Q: What does ML-r²SCAN give for LuIn2O4 (C2/c) (remark: without LO-TO splitting)?
A: The top optical phonon is 605 cm-1.

Task: estimate the ML-r2SCAN+rVV10 result for a neutral Te vacancy in SrY2Te4 (R-3m) (μ_Te at the Te-rich limit).
Answer: defect formation energy 3.96 eV

Q: What does ML-r2SCAN+rVV10 give for InSi4SbSe5S9 (Amm2)?
A: The shear modulus is 9.2 GPa.

Task: estimate the ML-HSE06 result for I on Se's site in LaSe2 (P21/c) (remark: further charges may be stable).
Answer: transition level above valence band (0/-1) 0.73 eV

Task: estimate the ML-r2SCAN+rVV10 result for Sb2TeSe2 (C2/c).
Answer: shear modulus 13.5 GPa

Q: What does ML-r2SCAN+rVV10 give for a LaAg2Bi5As6(201) slab (P4)?
A: The work function is 4.20 eV.

Task: estimate the ML-r²SCAN result for a Mn2Fe3F15(310) slab (C2/c).
Answer: ionization energy 7.97 eV

Task: estimate the ML-HSE06 result for KCdBr3 (Pm-3m).
Answer: estimated band gap 2.13 eV

Task: estimate the ML-r²SCAN result for Ni3GaTe2 (R3m).
Answer: phonon-limited resistivity at 300 K 20.8 μΩ cm

Task: estimate the ML-r2SCAN+rVV10 with HSE06 band edges result for Cmc21 WP2(010) on P-42m AgIn5Se8(001), fit 2 (remark: this method failed a lab check).
Answer: electron barrier 0.16 eV

Q: What does ML-r2SCAN+rVV10 on a learned potential's paths give for S vacancy migration in Mg6Be2Sn3S14 (Cmmm) (ion charge: -2, path: the easiest)?
A: The migration barrier is 1.20 eV.

Q: What does ML-r2SCAN+U give for CuV2Te2O10 (P-1)?
A: The estimated band gap is 1.77 eV.

Q: What does ML-r2SCAN, without spin-orbit coupling, over all directions give for Ag2Sc2TiS6 (P-31m)?
A: The mean electron mass is 1.10 m_e.

Task: estimate the ML-r²SCAN result for Zn3In3Al4HfSbN12 (P1).
Answer: shear modulus 80 GPa

Q: What does ML-r²SCAN give for CaPtV2O8 (P-3m1) (remark: without LO-TO splitting)?
A: The top optical phonon is 977 cm-1.

Task: estimate the ML-r2SCAN+rVV10 result for YMnInTe3 (Cmcm) (calculated at 300 K).
Answer: isotopically pure lattice thermal conductivity 0.62 W/(m K)

Task: estimate the ML-r²SCAN result for NaAlO2 (Pna2_1) (remark: without LO-TO splitting).
Answer: top optical phonon 863 cm-1

Q: What does ML-r²SCAN give for La4RhNiAu2 (P2/m)?
A: The plasma frequency is 3.69 eV.

Q: What does ML-r²SCAN give for glassy Ni–W–Sr (43 at.% Ni, 32 at.% W and 25 at.% Sr) (remark: a learned potential made the glass)?
A: The density is 8.68 g/cm³.

Q: What does ML-r²SCAN give for KUO2(PO3)3 (C2/c)?
A: The bulk modulus is 28.6 GPa.

Q: What does ML-r²SCAN give for tellurium in platinum at 600 K?
A: The free energy of segregation to grain boundaries is -0.75 eV.

Q: What does ML-r2SCAN+rVV10 with HSE06 band edges give for cubic CdS(110) on top of tetragonal Pb2ZrTiO6(110) [perovskite (100)], fit 3?
A: The valence offset (film less substrate) is 0.44 eV.

Task: estimate the ML-DD-RSH-CAM result for O vacancy in Y3AlO6 (R-3) (remark: further charges may be stable).
Answer: transition level above valence band (0/-1) 7.04 eV

Q: What does ML-r2SCAN+rVV10 with HSE06 band edges give for Fd-3m TiW(111) [bcc (111)] on F-43m InSb(111)B, fit 2 (remark: this method failed a lab check)?
A: The electron barrier is -0.08 eV.

Task: estimate the ML-r²SCAN result for HfBLaOx glass (Hf:B:La = 84:10:6) (remark: a learned potential made the glass).
Answer: static dielectric constant 18.2

Task: estimate the ML-r2SCAN with HSE06 band edges result for the H interstitial in Mg5VO6 (C2/m) (under the most favorable growth conditions for the defect) (remark: further charges may be stable).
Answer: formation energy with Fermi level in mid gap 2.60 eV

Task: estimate the ML-r2SCAN+rVV10 with HSE06 band edges result for the monoclinic TaAs2(100)/orthorhombic Ag3AsS4(010) interface (remark: this method failed a lab check).
Answer: electron barrier 0.63 eV

Task: estimate the ML-r2SCAN+rVV10 result for Pd(111) on a TiO2(101) (rutile structure) substrate (remark: this method failed a lab check).
Answer: work of separation 1.22 J/m²

Q: What does ML-r²SCAN give for Ba2PrTaO6 (P2_1/c) (remark: without LO-TO splitting)?
A: The top optical phonon is 792 cm-1.

Task: estimate the ML-HSE06 with spin–orbit coupling result for a CdSeTe (Te fraction 0.625)/AlGaSb (Al fraction 0.0625) heterostructure on a (001) InAs0.6875P0.3125 substrate (remark: this method failed a lab check).
Answer: hole barrier from the first layer into the second -0.78 eV

Q: What does ML-DD-RSH-CAM give for an O vacancy in Y3O4Br (Cmcm) (remark: further charges may be stable)?
A: The transition level above valence band (0/-1) is 6.74 eV.

Task: estimate the ML-HSE06 with spin–orbit coupling result for an InAlAs (In fraction 0.375)/InAs heterostructure on a (001) AlAs0.5Sb0.5 substrate (remark: this method failed a lab check).
Answer: hole barrier from the first layer into the second -0.37 eV